Machine-learning estimates for materials that may not exist

Formula	Symmetry	Theory	ρλ [×10⁻¹⁶ Ω m²]
BaCuZn4	C2/m	ML-DFT (r2SCAN)	18.4
tetragonal V5Al3 intermetallic	I4/mcm, no. 140	ML-DFT (r2SCAN)	35.1
tetragonal MgPd2Ag intermetallic	P4/mmm, no. 123	ML-DFT (r2SCAN)	11.9
Rh3Ta2Ge2	C2/m	ML-DFT (r2SCAN)	19.8